Learned estimates of DFT results:

Calculations on Y12BPdSe2S8 (space group #12) with ML-DFT (r2SCAN) yield a bare plasma frequency ω_pl of 2.52 eV. With ML-r2SCAN+rVV10, we obtain for InHg2Cl (space group #63) a bare plasma frequency ω_pl of 2.84 eV. With ML-DFT (r2SCAN), we obtain for ZrPdAl (space group P63/mmc) a bare plasma frequency ω_pl of 5.12 eV. Calculations on Ni8ZnNb5Mn8Ti (space group #47) with ML-DFT (r2SCAN) yield a bare plasma frequency ω_pl of 2.44 eV. With ML-DFT (r2SCAN), we obtain for Al3GaCu2Ti3 (space group #189) a bare plasma frequency ω_pl of 2.02 eV. Calculations on SnAuCo4 (space group #38) with ML-DFT (r2SCAN) yield a bare plasma frequency ω_pl of 4.92 eV. Calculations on YLa7Ca14Ba2Se8 (space group #129) with ML-DFT (r2SCAN) yield a bare plasma frequency ω_pl of 1.97 eV. Calculations on Al9In4Ga2Si18Au3 (space group #99) with ML-DFT (r2SCAN) yield a bare plasma frequency ω_pl of 3.48 eV. With ML-DFT (r2SCAN), we obtain for PtPdTi3Ta3La2 (space group #1) a bare plasma frequency ω_pl of 2.54 eV. With ML-DFT (r2SCAN), we obtain for PtNiCo2N (space group #160) a bare plasma frequency ω_pl of 4.01 eV. Calculations on MgCd4IrOsPd (space group P4/mmm) with ML-DFT (r2SCAN) yield a bare plasma frequency ω_pl of 4.46 eV. Calculations on Ga7CuBa2 (space group #115) with ML-DFT (r2SCAN) yield a bare plasma frequency ω_pl of 4.15 eV.